Estimates for ideal, clean interfaces

Compound	Theory	Remark	Result
cubic YH2(111)/cubic PrB6(111) interface	surrogate r2SCAN+rVV10	-	work of separation per unit area 1.6 J m-2
hexagonal Ti2InN(0001)/cubic CaF2(110) interface	surrogate r2SCAN+rVV10	this method failed a lab check: work of separation	work of separation per unit area 0.82 J m-2
Fm-3m TaC(100) on Cmcm BaPd(010)	surrogate r2SCAN+rVV10	-	work of separation per unit area 1.12 J m-2
Ga(010) on V-terminated V3Si(111)	surrogate r2SCAN+rVV10	this method has passed no lab check, and failed one on pairs that react	interface separation energy 3.73 J m-2
trigonal HfTe2(0001)/orthorhombic NiSi(001) interface	surrogate r2SCAN+rVV10	-	work of separation per unit area 0.69 J m-2
CuAu(101) on RuO2(110)	surrogate r2SCAN+rVV10	this method has passed no lab check, and failed one on pairs that react	interface separation energy 1.52 J m-2
I4/mmm La2BiO2(103) on Fm-3m ScAs(100)	surrogate r2SCAN+rVV10	-	work of separation per unit area 1.11 J m-2
tetragonal Zr3Te(100)/orthorhombic Sb2S3(100) interface	surrogate r2SCAN+rVV10	this method failed a lab check: work of separation	work of separation per unit area 2.63 J m-2
tetragonal Ti5Se4(100)/body-centered tetragonal In(101) interface	surrogate r2SCAN+rVV10	-	work of separation per unit area 0.92 J m-2
K(110) on Sn-ended SrSnO3(010) (orthorhombic perovskite structure)	surrogate r2SCAN+rVV10	this method failed a lab check: a work of adhesion's change between two substrates	interface separation energy 1.56 J m-2
orthorhombic V3B4(001)/rhombohedral KTbS2(0001) interface	surrogate r2SCAN+rVV10	this method failed a lab check: work of separation	work of separation per unit area 0.42 J m-2
orthorhombic LaAsTe(100)/tetragonal PbTiO3(100) interface	surrogate r2SCAN+rVV10	-	work of separation per unit area 1.38 J m-2
P4/nmm SnO(001) on Pnma GeSe(100)	surrogate r2SCAN+rVV10	-	work of separation per unit area 0.33 J m-2
CsCl-type PrHg(111)/cubic YIr2(111) interface	surrogate r2SCAN+rVV10	-	work of separation per unit area 3.93 J m-2
hexagonal Ru(0001)/monoclinic Ni3Sn4(001) interface	surrogate r2SCAN+rVV10	-	work of separation per unit area 3.45 J m-2
hexagonal Tm(10-10)/tetragonal Zr3Ge(100) interface	surrogate r2SCAN+rVV10	-	work of separation per unit area 2.8 J m-2
trigonal ZrTe2(0001)/fcc Pb(111) interface	surrogate r2SCAN+rVV10	-	work of separation per unit area 0.55 J m-2
P21/c MoO2(10-1) on P63/mmc Ru(10-11)	surrogate r2SCAN+rVV10	-	work of separation per unit area 2.78 J m-2
tetragonal Bi2OS2(001)/trigonal CaCd2Sb2(0001) interface	surrogate r2SCAN+rVV10	-	work of separation per unit area 0.51 J m-2
rhombohedral LiPb(10-11)/bcc Nb(100) interface	surrogate r2SCAN+rVV10	-	work of separation per unit area 2.15 J m-2
hexagonal Mg(10-10)/pyroxene-type BiGaO3(100) interface	surrogate r2SCAN+rVV10	this method failed a lab check: work of separation	work of separation per unit area 2.68 J m-2
cubic Laves phase NdPt2(110)/pyrite-type PdSb2(110) interface	surrogate r2SCAN+rVV10	-	work of separation per unit area 2.52 J m-2
hexagonal YCu5(0001)/NaCl-type ThGe(100) interface	surrogate r2SCAN+rVV10	-	work of separation per unit area 2.35 J m-2
hexagonal Pr(0001)/hexagonal MnSb(10-10) interface	surrogate r2SCAN+rVV10	-	work of separation per unit area 2.1 J m-2